amorphous Si-Ti-Ta-O (cation ratio Si:Ti:Ta = 44:32:24)
functional: ML-r²SCAN
remark: a learned potential made the glass
total dielectric constant (electronic + ionic): 10